Task: estimate the ML-r2SCAN result for Mg₄NiTi₉ (space group No. 129).
Answer: unscreened plasma energy of the conduction electrons 2.79 eV